Formula; Space group; Case; Theory; Result
Au3Cr3P2; C2; -; ML-DFT (r2SCAN); states at Fermi level 0.287 per eV per atom
PbCo2Zr2; P4/mbm; -; ML-DFT (r2SCAN); interband ε2 (1.5 eV) 29.8
SrAl2(P2O7)2; P-1; at 300 K; ML-DFT (r2SCAN); lattice thermal diffusivity 1.91 mm²/s
Si/ZnS0.125Se0.5Te0.375 heterojunction, pseudomorphic on Si0.5Ge0.5(001); -; -; ML-HSE06 + spin-orbit coupling; estimated first layer's gap 0.93 eV
Zn2Cu9La; I41/amd; -; ML-DFT (r2SCAN); elastic constant (C11) 176 GPa
Ni2PrGe2; I4/mmm; -; ML-DFT (r2SCAN); permittivity at 633 nm (ε1) 2.1
SnHgAg2Te3S; Cm; -; ML-hybrid DFT (HSE06); estimated least direct gap with spin-orbit coupling 0.43 eV
Ir3PbO2; P63/mmc; -; ML-r²SCAN+rVV10; net moment 0.000 μB/atom
Ba4Sr2Ni3W3O18; I-42m; -; ML-DFT (r2SCAN); electron mass (along c) 5.9 m_e
Mg4CBi; C2/c; -; ML-DFT (r2SCAN); interband ε2 (0.5 eV) 15.2
Al3YGe2Cl4O6; P-1; at 300 K; ML-r²SCAN+U+rVV10; median speed (heat carriers) 2.48 km/s
AlCs3Se3; P21/c; -; ML-r²SCAN+rVV10; electron density of states mass 0.34 m_e